Crystal  Space group  Functional  α at 589 nm (direct transitions only) [per μm]
cadmium tetrabromoaluminate  C2/m, No. 12  ML-r2SCAN+rVV10 shifted to the HSE06 gap  0
In2LaNaCl6  R3, No. 146  ML-r2SCAN+rVV10 shifted to the HSE06 gap  0